Estimated by a model fitted to DFT

At the ML-predicted HSE06 level, the Ba_Hf-C_Hf pair in monoclinic HfO2 shows a reaction energy gain for Ba_Hf(-2) + C_Hf(-4) → Ba_Hf–C_Hf(-6) of -0.51 eV.

At the surrogate HSE06 level, a complex of N substituting for Si and substitutional F on the Si site at nearest-neighbour separation in 3C-SiC (F-43m) shows a binding energy of the complex formed via F_Si(0) + N_Si(+1) → F_Si–N_Si(+1) of 1.39 eV.

At the ML-HSE06 level, a nitrogen interstitial beside cadmium replacing a gallium atom in wurtzite GaN shows a binding energy (positive if they attract) (Cd_Ga(-1) + N_i(0) → Cd_Ga–N_i(-1)) of 0.18 eV.